Estimates, from a fitted model

For each compound: ML-estimated lattice constant a [nm]; ML-estimated linear thermal expansion coefficient [10⁻⁶/K]; ML-estimated heat of formation [eV/atom]; ML-estimated volume per atom [Å³]; ML-estimated melting point T_m [kelvins]
CaAu2F8 (P4/mcc), 0.668 24.0 -1.95 15.25 640
YAu6Ge6 (P6/mmm), 0.652 15.0 -0.20 18.76 908
InNi3C (Pm-3m), 0.3821 11.1 -0.10 11.38 1388
Na2SrGe4O12 (P4/nbm), 0.953 12.5 -2.09 14.17 1313
VFe2 (P63/mmc), 0.4390 11.0 -0.12 11.96 1735
Ir0.82Co0.18O2 (P42/mnm), 0.4805 5.2 -0.89 10.55 1694
K9Ba2O7 (P213), 0.706 25.3 -1.66 21.8 1154
YNb1.27Co0.73 (Fd-3m), 0.818 8.7 -0.10 20.0 1376
Na3Ca3GaAs4 (P63mc), 0.928 17.8 -0.91 25.1 1337
Sc6IrRh2 (P-62m), 0.814 11.9 -0.75 19.62 1527
ClOSc (P4/nmm), 0.3673 11.9 -3.34 17.73 1765
Yb5Pd17Fe4Si6 (P4/mmm), 0.690 12.6 -0.71 15.75 1409
CsTaN2 (I-42d), 0.667 12.9 -1.03 20.9 1698
CdNi2P2 (P-3m1), 0.3855 14.4 -0.42 14.13 1204
RbTlS2 (R-3m), 0.757 24.2 -0.77 28.7 895
YTlGa (P6/mmm), 0.4433 15.5 -0.54 23.5 1367
Li2SbGa (F-43m), 0.643 21.8 -0.49 19.23 944
Fe1.84Rh0.16P (P-62m), 0.730 13.1 -0.49 11.51 1420
Cu6Si6S24H12 (R-3), 0.752 12.3 -0.48 17.79 752
Y2SbO2 (I4/mmm), 0.3826 15.0 -2.92 19.41 1914
SrFe2Ge2 (I4/mmm), 0.4111 15.9 -0.34 18.58 1386
Nb0.046Ta0.874As (I41md), 0.3584 7.4 -0.61 17.35 2212
BaAs2H16O10 (P42/nmc), 0.843 22.5 -1.19 10.21 534
K3NdSi2O7 (P63/mcm), 0.911 12.7 -2.99 15.81 1632